Learned estimates of DFT results.

At the ML-r2SCAN level, RbTiNbTl4O7 (P-1) shows a direction-averaged coefficient of linear thermal expansion (CLTE) at room temperature of 18.0 ×10⁻⁶ K⁻¹.
At the ML-r²SCAN, quasi-harmonic to first order level, CrNiOs (Pnma) shows a r2SCAN-calculated average linear thermal expansivity at room temperature of 8.2 ×10⁻⁶ K⁻¹.
According to ML-r2SCAN, ZrZn2Sn2 (P4/nmm) has a direction-averaged coefficient of linear thermal expansion (CLTE) at room temperature of 16.1 ×10⁻⁶ K⁻¹.
At the ML-r²SCAN, quasi-harmonic to first order level, ordered Ba0.5Ca0.5O (R-3m) shows a r2SCAN-calculated average linear thermal expansivity at room temperature of 15.1 ×10⁻⁶ K⁻¹.
At the ML-r²SCAN+rVV10, quasi-harmonic to first order level, HfSn2S6 (P-31m) shows a r2SCAN-calculated average linear thermal expansivity at room temperature of 11.1 ×10⁻⁶ K⁻¹.
According to ML-r²SCAN, quasi-harmonic to first order, ZnInAsSe (Pca21) has a r2SCAN-calculated average linear thermal expansivity at room temperature of 7.1 ×10⁻⁶ K⁻¹.
According to ML-r²SCAN, quasi-harmonic to first order, V7Mn3Si20 (Pmmm) has a r2SCAN-calculated average linear thermal expansivity at room temperature of 8.2 ×10⁻⁶ K⁻¹.
At the ML-r²SCAN, quasi-harmonic to first order level, Ba16TaSn3Sb3TeO4 (P3m1) shows a r2SCAN-calculated average linear thermal expansivity at room temperature of 14.8 ×10⁻⁶ K⁻¹.
At the ML-r2SCAN level, CuAl2SbO6 (R3) shows a direction-averaged coefficient of linear thermal expansion (CLTE) at room temperature of 7.9 ×10⁻⁶ K⁻¹.
At the ML-r²SCAN, quasi-harmonic to first order level, K2Cu2GeS4 (P2/c) shows a r2SCAN-calculated average linear thermal expansivity at room temperature of 25.9 ×10⁻⁶ K⁻¹.
At the ML-r²SCAN, quasi-harmonic to first order level, Ca2NdTaO6 (P21) shows a r2SCAN-calculated average linear thermal expansivity at room temperature of 9.0 ×10⁻⁶ K⁻¹.
At the ML-r²SCAN+rVV10, quasi-harmonic to first order level, ordered Mg0.8Cd0.2S (C2/m) shows a r2SCAN-calculated average linear thermal expansivity at room temperature of 14.9 ×10⁻⁶ K⁻¹.
At the ML-r²SCAN, quasi-harmonic to first order level, CuGa2O4 (C2/m) shows a r2SCAN-calculated average linear thermal expansivity at room temperature of 6.7 ×10⁻⁶ K⁻¹.
At the ML-r²SCAN, quasi-harmonic to first order level, MnZn2Co2Mo (P63/mmc) shows a r2SCAN-calculated average linear thermal expansivity at room temperature of 12.4 ×10⁻⁶ K⁻¹.
At the ML-r²SCAN, quasi-harmonic to first order level, Y2Ir3Al (R-3m) shows a r2SCAN-calculated average linear thermal expansivity at room temperature of 8.6 ×10⁻⁶ K⁻¹.
According to ML-r²SCAN, quasi-harmonic to first order, Ba3In2O6 (I4/mmm) has a r2SCAN-calculated average linear thermal expansivity at room temperature of 12.8 ×10⁻⁶ K⁻¹.